# Predictions of a model fitted to DFT for known or invented materials

Al2 Co1 O6 Ti1 in P21/c
functional: ML-r2SCAN+U and HSE06
highest polar longitudinal frequency: 873 cm-1

ZnIn4P4O in R3m
functional: ML-r2SCAN and r2SCAN+rVV10
highest polar longitudinal frequency: 454 cm-1

Hg1 Na4 Te2 in P4/mmm
functional: ML-r2SCAN+U and HSE06
highest polar longitudinal frequency: 192 cm-1

B1 O3 Tl3 in I41/acd
functional: ML-r2SCAN meta-GGA
highest polar longitudinal frequency: 1241 cm-1

AgCd2InSe4 in I-42m
functional: ML-r2SCAN+U and HSE06
highest polar longitudinal frequency: 222 cm-1

Li2Tl2Cr3SeS6 in R3
functional: ML-r2SCAN+rVV10 and r2SCAN
highest polar longitudinal frequency: 420 cm-1

As5 Ca12 In4 N5 Te3 in Cc
functional: ML-r2SCAN+rVV10 and r2SCAN
highest polar longitudinal frequency: 603 cm-1

Sr3CaAg4F12 in Cm
functional: ML-r2SCAN meta-GGA
highest polar longitudinal frequency: 427 cm-1

Ag3 Ge1 In1 O5 in P-1
functional: ML-r2SCAN+rVV10 and r2SCAN
highest polar longitudinal frequency: 784 cm-1

Bi3 Na1 Sb24 Se36 Te2 in C2/m
functional: ML-r2SCAN and r2SCAN+rVV10
highest polar longitudinal frequency: 219 cm-1

SrTaCl7 in P21/m
functional: ML-r2SCAN meta-GGA
highest polar longitudinal frequency: 374 cm-1

C3H11IN2 in P21/c
functional: ML-r2SCAN+rVV10 and r2SCAN
highest polar longitudinal frequency: 3457 cm-1

C3 Gd4 N6 O12 Pr6 in I222
functional: ML-r2SCAN and HSE06
highest polar longitudinal frequency: 2132 cm-1

Ba1 Be1 Mg1 O3 in Imm2
functional: ML-r2SCAN+U and HSE06
highest polar longitudinal frequency: 923 cm-1

Cd2 Ni3 O14 Rb8 Ti2 in P-1
functional: ML-r2SCAN+U and HSE06
highest polar longitudinal frequency: 834 cm-1

Ca1 Fe1 O6 Zr2 in Amm2
functional: ML-r2SCAN meta-GGA
highest polar longitudinal frequency: 742 cm-1

Ge1 S2 in Ibam
functional: ML-r2SCAN+rVV10 and r2SCAN
highest polar longitudinal frequency: 435 cm-1

Ca4Ge3O10 in Cmce
functional: ML-r2SCAN+U and HSE06
highest polar longitudinal frequency: 831 cm-1

Cs4 F6 Pb1 in R-3c
functional: ML-r2SCAN meta-GGA
highest polar longitudinal frequency: 314 cm-1

Ba1 Cd2 Rb2 Se4 in C2/m
functional: ML-r2SCAN+rVV10 and r2SCAN
highest polar longitudinal frequency: 209 cm-1

Sb2OSe2 in Cmc21
functional: ML-r2SCAN meta-GGA
highest polar longitudinal frequency: 532 cm-1

K1 Mo1 O6 V1 in Pnma
functional: ML-r2SCAN and HSE06
highest polar longitudinal frequency: 1052 cm-1

Ca6 O8 Si1 in Fm-3m
functional: ML-r2SCAN meta-GGA
highest polar longitudinal frequency: 639 cm-1

Ag2 Ge1 S2 Se1 in Cmc21
functional: ML-r2SCAN and r2SCAN+rVV10
highest polar longitudinal frequency: 414 cm-1